Calculated results with some random noise added

Al2O3, +2 state of the interstitial Pd atom, θ-phase by approximate r2SCAN → long-range migration barrier (along [0 1 0]) 1.3 eV
zinc-blende AlAs, mobile interstitial Ar carrying total charge 0 by approximate HSE06 → migration barrier (in all three dimensions) 0.93 eV
wurtzite GaN, substitutional aluminum on the gallium sublattice next to silicon at a gallium site by approximate HSE06 → binding energy at E_F = the conduction band's bottom 0.16 eV
hafnon (HfSiO4), 1NN complex of Al on the Si sublattice with the Ti_Hf substitutional defect by approximate HSE06 → location of ε(-1/-2) above the valence band edge 4.69 eV
HfO2, Mg_Hf–V_Hf complex [-6], monoclinic by approximate r2SCAN (remark: The guest and the vacancy have formal charges of one sign, so they may repel, and be kept together only by the definition) → migration enthalpy (along [0 0 1]) 2.45 eV
4H-SiC, one O atom in place of a host C atom adjacent to a single N interstitial by approximate HSE06 (remark: O_C–N_i(+1) can rearrange into a lower defect; O_C–N_i(0) can rearrange into a lower defect; O_C–N_i can rearrange into a lower defect) → +1/0 ionization level above the VBM 2.38 eV
Ga2O3 (C2/m), migration of interstitial F, β-phase, charge +1 by approximate r2SCAN (remark: The lowest form's or the saddle's largest moves, in the smaller cell and then in HSE06, add up to over 0.8 Å, so HSE06's value is less sure; At the highest saddle the closed shell isn't the lowest electronic state) → activation energy for migration (along [0 1 0]) 1.29 eV
zinc-blende SiGe (F-43m), complex of the P_Si substitutional defect and the Ge monovacancy at nearest-neighbour separation, an ordered alloy by approximate HSE06 (remark: P_Si–v_Ge(0) can rearrange into a lower defect; P_Si(+1) can rearrange into a lower defect; v_Ge(-1) can rearrange into a lower defect) → binding energy (attraction positive) for P_Si(+1) + v_Ge(-1) → P_Si–v_Ge(0) 1.22 eV
monoclinic ZrO2, Sr on Zr's site next to Ti on Zr's site by approximate HSE06 (remark: the host may rearrange around Sr_Zr–Ti_Zr(0); the host may rearrange around Sr_Zr(0)) → energy gain upon Sr_Zr(0) + Ti_Zr(0) → Sr_Zr–Ti_Zr(0) 0.76 eV
Hf0.5Zr0.5O2 in hafnia's polar orthorhombic form, with Hf and Zr in alternate (001) planes, N on O's site next to Y on Hf's site by approximate HSE06 → binding energy for all-neutral constituents 1.93 eV
diamond cubic Si (Fd-3m), extra, interstitial fluorine atom beside a carbon interstitial by approximate HSE06 → thermodynamic 0/-1 level above the valence band 0.52 eV
GaAs, Cl_int^-1, zinc-blende by approximate HSE06 → migration barrier (in all three dimensions) 0.95 eV
CaF2 (Fm-3m), O_F + V_F complex, q = 0, fluorite-type by approximate r2SCAN → rate-limiting migration barrier (in all three dimensions) 0.85 eV
CdTe, interstitially diffusing N in the +1 charge state, zinc-blende, unpaired electrons: 2 by approximate r2SCAN → migration barrier (in all three dimensions) 0.81 eV
diamond, N_C-H_i pair by approximate HSE06 → binding energy (positive if they attract) (between neutral defects) 4.35 eV
rock-salt MgO, Al on the Mg site next to N at an O site by approximate HSE06 → transition level above valence band (+2/+1) 0.35 eV
bulk hexagonal BN, B_N-O_N complex by approximate HSE06 → thermodynamic charge transition level (0/-1) from the valence band 4 eV
zinc-blende InP, one P atom in place of a host In atom with P occupying one In site as its nearest neighbour by approximate HSE06 → binding energy (positive if they attract) (P_In(0) + P_In(0) → P_In–P_In(0)) 0.58 eV
cubic Sc2O3, V_Sc-H_i pair by approximate HSE06 → transition level below conduction band (0/-2) 3.58 eV
alpha-quartz GeO2 (P3121), F in place of one O atom next to a vacancy on the O site by approximate HSE06 → binding energy (positive if they attract) (Fermi level at mid-gap) 0.67 eV
α-quartz SiO2, first-neighbour pair formed by C substituting for O and a single Al atom replacing Si by approximate HSE06 (remark: Al_Si–C_O(0) has rearranged away from the named sites) → +1/0 ionization level above the VBM 3.31 eV
wurtzite AlN (P63mc), Ge_Al-V_Al pair by approximate HSE06 (remark: v_Al can rearrange into a lower defect) → pair binding energy at total charge +2 -0.84 eV
wurtzite ZnO, S at an O site by approximate HSE06 (remark: the host may rearrange around S_O(+2)) → +2/0 level relative to the VBM -0.01 eV
rutile TiO2, Al_Ti-V_O complex by approximate HSE06 (remark: sensitive to the host's soft mode) → binding energy (positive if they attract) (Al_Ti(-1) + v_O(+2) → Al_Ti–v_O(+1)) 0.24 eV
A-La2O3, Y substituting for La directly beside a single O interstitial by approximate HSE06 → depth of the +2/0 level below the CBM 3.92 eV
cubic ZnTe, Al on Zn's site next to N on Te's site by approximate HSE06 → binding energy (Fermi level at mid-gap) 0.9 eV
ZrSiO4 (I41/amd), interstitially diffusing C [+4], zircon-type by approximate HSE06 → activation energy for migration (along [0 0 1]) 2.13 eV
germanium, extra, interstitial oxygen atom beside antimony on the germanium site by approximate HSE06 → neutral complex dissociation energy 0.17 eV
BAs, Cr_int, q = 0, zinc-blende by approximate r2SCAN (remark: At the highest saddle the closed shell isn't the lowest electronic state; If the spin changes on the way, to 4 unpaired electrons, the barrier in r2SCAN could be as low as 1.86 eV; If the spin changes on the way, to 4 unpaired electrons, the barrier in HSE06 could be as low as 1.51 eV; If the spin changes on the way, to 2 unpaired electrons, the barrier in r2SCAN in the smaller cell could be as low as 2.58 eV) → long-range migration barrier (in all three dimensions) 3.05 eV
InGaZnO4 (P2/m), nearest-neighbour configuration of the V_O defect and Ga substituting for Zn, an ordered alloy by approximate HSE06 → +3/+1 charge-state transition energy above the VBM 2.89 eV